Formula & Symmetry & Theory & Result \\
\hline
BaSrLa4Th2N8 & Fmm2 & ML-r2SCAN & ion-clamped dielectric constant (r²SCAN) 8.1 \\
MgSr$_{2}$SbAs & Cmc2$_{1}$ & ML-r2SCAN and r2SCAN+rVV10 & optical dielectric constant 7.91 \\
CuV$_{2}$O$_{6}$ (copper(II) metavanadate) & P-1 & ML-HSE06 & optical dielectric constant 4.36 \\
SnZrHfO6 & P63, #173 & ML-r2SCAN & ion-clamped dielectric constant (r²SCAN) 4.44 \\